Surrogate-model predictions

formula & case & theory & remark & transition level above valence band (+3/+2) [eV] \\
\hline
cubic CaF$_2$ & defect pair of an O-for-F substitution and the F vacancy & ML-HSE06 & shallow levels aren't counted & 0.42 \\